Learned estimates of DFT results for materials that may not exist (not simulated directly):

crystal, symmetry, functional, remark, result
KMoS₂O₈, P3̄, ML-hybrid DFT (HSE06), -, predicted bandgap energy 4.27 eV
WCu₆Fe₇Nb₆O₃₁, P4/mmm, ML-r²SCAN+U, without LO-TO splitting, maximum zone-center phonon frequency (no LO-TO splitting) 834 cm^-1